Machine-learning estimates for possibly hypothetical materials

GdSc9In2N12 (space group Cm) by ML-r²SCAN -> ionic contribution to the dielectric constant 36.6